Estimated by a model fitted to DFT

## 2H-WSe2 in P63/mmc, Nb on W's site next to Sb on W's site
estimated hybrid DFT (HSE06) results
pair binding energy (isolated defects minus complex) for neutral defects: -0.18 eV

## 4H-SiC, Au–O complex ($\mathrm{Au_{Si}}$–$\mathrm{O_{i}}$)
ML-estimated hybrid DFT (HSE06) results
pair binding energy (isolated defects minus complex) for $\mathrm{Au_{Si}}^{0}$ + $\mathrm{O_{i}}^{0}$ ⇌ ($\mathrm{Au_{Si}}$-$\mathrm{O_{i}}$)$^{0}$: 1.16 eV

## bixbyite In$_2$O$_3$ in Ia$\bar{3}$, Ni–Ni complex ($\mathrm{Ni_{i}}$–$\mathrm{Ni_{i}}$)
ML-estimated hybrid DFT (HSE06) results
pair binding energy (isolated defects minus complex) for $\mathrm{Ni_{i}}^{+}$ + $\mathrm{Ni_{i}}^{+}$ ⇌ ($\mathrm{Ni_{i}}$-$\mathrm{Ni_{i}}$)$^{2+}$: -0.02 eV

## wurtzite ZnO in P63mc, Sc on Zn's site next to interstitial vanadium (V, which isn't a vacancy)
surrogate hybrid DFT (HSE06) results
pair binding energy (isolated defects minus complex) for $\mathrm{Sc_{Zn}}^{+}$ + $\mathrm{vanadium_{i}}^{2+}$ ⇌ ($\mathrm{Sc_{Zn}}$-$\mathrm{vanadium_{i}}$)$^{3+}$: -0.95 eV

## zinc-blende CdTe in F-43m, Ba on Cd's site next to F on Te's site
ML-hybrid DFT (HSE06) results
pair binding energy (isolated defects minus complex) for $\mathrm{Ba_{Cd}}^{0}$ + $\mathrm{F_{Te}}^{-}$ ⇌ ($\mathrm{Ba_{Cd}}$-$\mathrm{F_{Te}}$)$^{-}$: 0.92 eV

## wurtzite GaN in P63mc, S on N's site next to interstitial Fe
ML-estimated hybrid DFT (HSE06) results
pair binding energy (isolated defects minus complex) for Fermi energy at mid-gap: -0.7 eV

## cubic Y$_2$O$_3$ in Ia$\bar{3}$, Mg–K complex ($\mathrm{Mg_{Y}}$–$\mathrm{K_{i}}$)
ML-hybrid DFT (HSE06) results
pair binding energy (isolated defects minus complex) for $\mathrm{Mg_{Y}}^{-}$ + $\mathrm{K_{i}}^{+}$ ⇌ ($\mathrm{Mg_{Y}}$-$\mathrm{K_{i}}$)$^{0}$: 0.77 eV

## zinc-blende SiGe in F-43m, Ga on Si's site next to N on Si's site, an ordered alloy
ML-estimated hybrid DFT (HSE06) results
pair binding energy (isolated defects minus complex) for $\mathrm{Ga_{Si}}^{-}$ + $\mathrm{N_{Si}}^{-}$ ⇌ ($\mathrm{Ga_{Si}}$-$\mathrm{N_{Si}}$)$^{2-}$: -0.1 eV

## periclase (MgO), C–N complex ($\mathrm{C_{i}}$–$\mathrm{N_{i}}$)
ML-predicted hybrid DFT (HSE06) results
pair binding energy (isolated defects minus complex) for $\mathrm{C_{i}}^{2-}$ + $\mathrm{N_{i}}^{-}$ ⇌ ($\mathrm{C_{i}}$-$\mathrm{N_{i}}$)$^{3-}$: 0.13 eV

## wurtzite AlN in P63mc, Ca on Al's site next to I on N's site
ML-hybrid DFT (HSE06) results
pair binding energy (isolated defects minus complex) for $\mathrm{Ca_{Al}}^{+}$ + $\mathrm{I_{N}}^{2+}$ ⇌ ($\mathrm{Ca_{Al}}$-$\mathrm{I_{N}}$)$^{3+}$: 0.38 eV

## zinc blende InP in F$\bar{4}$3m, Zn–Na complex ($\mathrm{Zn_{In}}$–$\mathrm{Na_{i}}$)
ML-estimated hybrid DFT (HSE06) results
pair binding energy (isolated defects minus complex) for neutral defects: 1.79 eV

## tetragonal SrTiO$_3$, Cl–W complex ($\mathrm{Cl_{O}}$–$\mathrm{W_{Sr}}$)
ML-hybrid DFT (HSE06) results
pair binding energy (isolated defects minus complex) for neutral defects: 0.38 eV

## monoclinic HfO$_2$, P–N complex ($\mathrm{P_{Hf}}$–$\mathrm{N_{i}}$)
surrogate hybrid DFT (HSE06) results
pair binding energy (isolated defects minus complex) for $\mathrm{P_{Hf}}^{+}$ + $\mathrm{N_{i}}^{3+}$ ⇌ ($\mathrm{P_{Hf}}$-$\mathrm{N_{i}}$)$^{4+}$: 1.4 eV

## diamond-cubic Ge in Fd$\bar{3}$m, S–Te complex ($\mathrm{S_{Ge}}$–$\mathrm{Te_{Ge}}$)
ML-hybrid DFT (HSE06) results
pair binding energy (isolated defects minus complex) for neutral defects: 1.67 eV

## α-Al$_2$O$_3$, Ba–Y complex ($\mathrm{Ba_{Al}}$–$\mathrm{Y_{Al}}$)
ML-estimated hybrid DFT (HSE06) results
pair binding energy (isolated defects minus complex) for Fermi energy at the valence band edge: 0.11 eV

## HfZrO4 in Pc, Re on Hf's site next to W on Hf's site, an ordered alloy
ML-predicted hybrid DFT (HSE06) results
pair binding energy (isolated defects minus complex) for neutral defects: 0.22 eV